Within ML-r²SCAN, Ti3SrLa2O10 [P-1] is found to have an electron Frohlich coupling of 3.21.